# Output of a DFT surrogate (not simulated directly)

compound  symmetry  functional  maximum Drude plasma frequency [eV]
SrAu2Ag  R-3m  ML-DFT (r2SCAN)  5.81
U2Cu4Pd5  I4/mmm  ML-DFT (r2SCAN)  2.81
Sr2La7AlGa  P63/mmc  ML-DFT (r2SCAN)  2.17
Sc2MgZrP4  P2/m  ML-DFT (r2SCAN)  2.43
V2Mn4GeSi  P4/mmm  ML-DFT (r2SCAN)  3.93
Mo3GaC2  Pmc21  ML-DFT (r2SCAN)  4.77
Sc2TiCo2  C2/c  ML-DFT (r2SCAN)  2.78
Sc6RuGe2  P-62m  ML-DFT (r2SCAN)  2.06